Within ML-r²SCAN, intermetallic Ba3Zn2Ga9 (space group Immm) is found to have a minimum plasma energy ħω_p of 3.13 eV.

Within ML-r²SCAN, intermetallic SrAuIn2Al (space group P2/m) is found to have a minimum plasma energy ħω_p of 4.34 eV.

Within ML-r²SCAN, RuTi4Se8 (space group C2/m) is found to have a minimum plasma energy ħω_p of 1.51 eV.

Within ML-r²SCAN, ZrPdGe2 (zirconium palladium germanide) (space group Pbam) is found to have a minimum plasma energy ħω_p of 2.42 eV.